Estimates, from a fitted model

# ML-estimated hardness [HV]; ML-estimated Debye temperature Θ_D [K]; ML-estimated volume per atom [Å³ per atom]; ML-estimated formation enthalpy [eV atom⁻¹]; ML-estimated thermal conductivity [W/(cm K)]
InFeSn₂ | 324, 250, 21.0, -0.04, 0.088
Ti0.5W0.5C | 3007, 690, 10.15, -0.61, 0.364
Ba₂Bi₂S₅ | 129, 210, 28.4, -1.27, 0.0074
Ti₀.₂₇Hf₀.₇₃C | 2878, 610, 12.16, -1.04, 0.327
ErMn₂SiGe | 559, 380, 16.38, -0.58, 0.090
Al₂TcO₄F₂ | 1228, 630, 10.51, -2.92, 0.067
Si2.7C0.3N4 (Fd-3m) | 2597, 1000, 9.61, -1.05, 0.223
Ta₃.₇Hf₁.₃Si₃ | 1503, 400, 16.21, -0.67, 0.188